ML estimates for known or invented materials

[ML-r2SCAN] orthorhombic CuHfIn2La3Os2 (space group Amm2): imaginary dielectric function ε2 (interband only) at 0.75 eV = 52
[ML-r2SCAN+U] triclinic Cr4Ge4La4Mg3O24Sr (space group P1): μ_0M_s = 0.004 T
[ML-r2SCAN+rVV10] monoclinic C6H8CdI2N2 (space group P21/m): lattice vibrational free energy at 100 K = 192.0 meV per atom
[ML-r2SCAN+rVV10 and r2SCAN] triclinic Au2BaS3SeSi (space group P1): maximum longitudinal piezoelectric voltage coefficient = 92 mV m/N
[ML-r2SCAN+rVV10] amorphous Ta79Fe12Al9 oxide (remark: a learned potential made the glass): mean number of nearest neighbours around a cation = 5.43
[ML-r2SCAN] tetragonal AuNTaV2 (space group P4/mmm): imaginary dielectric function ε2 (interband only) at 2 eV = 24.3
[ML-r2SCAN] rhombohedral ordered Si1.2Ge0.8Ni3S2 (space group R-3m): imaginary dielectric function ε2 (interband only) at 1.25 eV = 22.3
[ML-r2SCAN] tetragonal Ag9Ge2In2Nb3Ru2 (space group P4/mmm): bandwidth of hyperbolic dispersion = 0.000 eV
[ML-r2SCAN+U+rVV10] monoclinic H2MnO2 (space group P2/c): single-crystal elastic constant C13 = 38 GPa
[ML-r2SCAN] Ru4Al3Mg2 (space group P4/mmm): lattice vibrational free energy at 600 K = -102 meV per atom
[ML-r2SCAN] La18Mg46In5Ga3 (space group Pnma): imaginary dielectric function ε2 (interband only) at 0.75 eV = 65
[ML-r2SCAN] orthorhombic Ir2MoPd5 (space group Pbam): minimum plasma energy ħω_p = 3.32 eV